Machine-learning estimates, not calculations

tetragonal tungsten trioxide (001)/orthorhombic Na2PtO2(001) was studied in estimated r2SCAN+rVV10, where its work of separation W_sep equals 0.64 J/m2. Within estimated r2SCAN+rVV10, Pnnm NiSb2(010) on Pm-3m ZrIr3(100) is found to have a work of separation W_sep of 3.13 J/m2. Within estimated r2SCAN+rVV10, tetragonal iron platinum (001)/cubic cadmium sulfide (110) (remark: this method failed a lab check: work of separation) is found to have a work of separation W_sep of 1.74 J/m2. cubic SrTl(100)/hexagonal lanthanum fluoride selenide (10-10) was studied in estimated r2SCAN+rVV10 (remark: this method failed a lab check: work of separation), where its work of separation W_sep equals 0.97 J/m2. C15 YNi2(110)/cubic V3Sb(110) was studied in estimated r2SCAN+rVV10, where its work of separation W_sep equals 5.49 J/m2. Within estimated r2SCAN+rVV10, orthorhombic SrSn(001)/X1-La2SiO5(010) (remark: this method failed a lab check: work of separation) is found to have a work of separation W_sep of 0.83 J/m2. Within estimated r2SCAN+rVV10, cubic zirconium carbide (100)/spinel magnesium indium sulfide (100) (remark: this method failed a lab check: work of separation) is found to have a work of separation W_sep of 1.04 J/m2. Pm-3m HoMg(100) on P-4m2 Ga2AsP(001) [zincblende (100)] was studied in estimated r2SCAN+rVV10 (remark: this method failed a lab check: work of separation), where its work of separation W_sep equals 2.87 J/m2. Fm-3m TiC(100) on P-421c Pd4Se(001) was studied in estimated r2SCAN+rVV10, where its work of separation W_sep equals 2.53 J/m2. Within estimated r2SCAN+rVV10, monoclinic titanium monoxide (001)/cubic lanthanum antimonide (100) is found to have a work of separation W_sep of 1.48 J/m2. Within estimated r2SCAN+rVV10, I4/mcm Pt3Ge(101) on R-3 NaBiO3(0001) (remark: this method failed a lab check: work of separation) is found to have a work of separation W_sep of 1.58 J/m2. monoclinic lanthanum tantalate (001)/perovskite calcium stannate (100) was studied in estimated r2SCAN+rVV10, where its work of separation W_sep equals 1.6 J/m2.